Machine-learning estimates for known or invented materials (not simulated directly)

| crystal | symmetry | case | theory | remark | result |
|---|---|---|---|---|---|
| PbTiO3(100) (Pm-3m) on top of SiO2(110) (I-42d), coincidence cell 2 | - | - | ML-r2SCAN+rVV10 with HSE06 band edges | - | hole barrier from PbTiO3 into SiO2 2.5 eV |
| SnPOx glass (Sn:P = 67:33) | - | - | ML-r2SCAN with HSE06's shift | a learned potential made the glass; this method failed a lab check | estimated Tauc gap 3.2 eV |
| Au3AlC10N12 | I222 | - | ML-r2SCAN | without LO-TO splitting | highest phonon wavenumber at q = 0 (without LO–TO splitting) 2541 1/cm |
| SnRb2As2 | Ibam | - | ML-r2SCAN+rVV10 | - | isotope-pure κ_ph at room temperature, averaged over directions (BTE, r2SCAN) 0.9 W m⁻¹ K⁻¹ |
| SrN2 | I4/mmm | - | ML-r2SCAN, quasi-harmonic to first order | - | r2SCAN-calculated average linear thermal expansivity at room temperature 18 10⁻⁶/K |
| Fe3Ge | Pm-3m | - | ML-r2SCAN | - | average linear thermal expansivity at room temperature 12 10⁻⁶/K |
| Fe3Al2Si | P-3m1 | (10-12) surface | ML-r2SCAN | - | ΔE_H* (r2SCAN) -0.5 eV |
| Tb2FeSi2 | C2/m | (201) surface | ML-r2SCAN | - | surface energy σ 1.3 J/m^2 |
| Sn12GdSr2TlO16 | P3 | - | ML-r2SCANh | - | estimated VBM–CBM gap 2.5 eV |
| interface of Ge with Al0.375Ga0.625As0.4375Sb0.5625, strained to Si0.75Ge0.25 (001) | - | - | ML-HSE06+SOC | this method failed a lab check | electron barrier from Ge into Al0.375Ga0.625As0.4375Sb0.5625 0.0 eV |
| Si-Ti-O glass (cation ratio Si:Ti = 89:11) | - | - | an ML model of a learned potential | - | volumetric mass density 2.2 g/cm³ |
| ML WSSe (Se side down) supported on Sb(0001) | - | - | ML-r2SCAN+rVV10 with HSE06 band edges | this method failed a lab check | n-SBH 0.8 eV |